crystal & symmetry & theory & result \\
\hline
zinc indium sulfide (ZnIn$_{2}$S$_{4}$) & I$\bar{4}$ & ML-r2SCAN and r2SCAN+rVV10 & electronic permittivity 5.6 \\
Na2VOF5 & I4mm & ML-r²SCAN & hole mass 10 m_e \\